# Surrogate-model predictions for known or invented materials (not calculations)

C$_{30}$H$_{44}$P$_{2}$PtS$_{2}$ in #2 / ML-DFT-r2SCAN / ion-clamped dielectric constant (r²SCAN) 2.96
R-3c Ni3C(11-23) on Pm-3m CsPbBr3(100) / ML-r2SCAN+rVV10 (remark: this method failed a lab check) / interfacial work of separation 1.16 J/m^2
C$_{12}$H$_{16}$O$_{7}$ in #2 / ML-r2SCAN+rVV10 (remark: without LO-TO splitting) / highest optical phonon frequency at Γ 3274 cm-1
YZrCo$_{8}$Pd$_{2}$ in #216 / ML-DFT-r2SCAN / E$_{f}$ -0.19 eV atom⁻¹
Ba$_{3}$Co/a-ZrO$_{2}$ stack / ML-DFT-r2SCAN (remark: a learned potential made the glass; this method failed a lab check) / effective work function 3.54 eV
film of Li$_{3}$NbO$_{4}$(110) on BeS(111)B / ML-r2SCAN+rVV10 with HSE06 band edges / E$_{v}$(Li$_{3}$NbO$_{4}$) - E$_{v}$(BeS) -2.38 eV
ordered GeSe$_{0.875}$S$_{0.125}$ in #2, native Se interstitial, in the growth regime where the defect forms most readily / ML-r2SCAN+rVV10 with HSE06 band edges (remark: further charges may be stable) / E$_{form}$ (E$_{F}$ at midgap) 2.03 eV
Sb3Mo on amorphous ZrO2 with 7 O/nm² between them / ML-DFT-r2SCAN (remark: a learned potential made the glass) / work of adhesion W$_{ad}$ for rigid separation 2.08 J/m^2
a-ZnO-B$_{2}$O$_{3}$-P$_{2}$O$_{5}$ (19.6 mol% B$_{2}$O$_{3}$ and 15.5 mol% P$_{2}$O$_{5}$, balance ZnO) / ML-DFT-r2SCAN (remark: a learned potential made the glass) / static dielectric constant 7.6
AuGeGa in #129 / ML-DFT-r2SCAN / shear modulus 12.7 GPa
BaEr$_{2}$Te$_{4}$ in #62 / ML-r2SCAN and r2SCAN+rVV10 / ε$_{s}$ 14.9
Pm-3m YbIn(100) on R-3m Sb(0001) / ML-r2SCAN+rVV10 (remark: this method failed a lab check) / interfacial work of separation 1.63 J/m^2
Al$_{0.4375}$Ga$_{0.5625}$As/Zn$_{0.6875}$Mg$_{0.3125}$Se$_{0.625}$Te$_{0.375}$ interface, (001) orientation, at the in-plane lattice constant of InP / ML-HSE06 + spin-orbit coupling (remark: this method failed a lab check) / E$_{c}$(Zn$_{0.6875}$Mg$_{0.3125}$Se$_{0.625}$Te$_{0.375}$) - E$_{c}$(Al$_{0.4375}$Ga$_{0.5625}$As) 0.12 eV
Tl4PbBi3 in Im-3m, (100) surface / ML-DFT-r2SCAN / surface formation energy 0.30 J/m^2
TlAlCr2O8 in C2/m / ML-DFT-r2SCAN / m$_{e}$* 3.1 m_e
ZrSnSeS3 in Pmn21, Sn vacancy / ML-DFT-HSE06 (remark: further charges may be stable) / trap level E$_{t}$ − E$_{v}$ (1-/0) 0.79 eV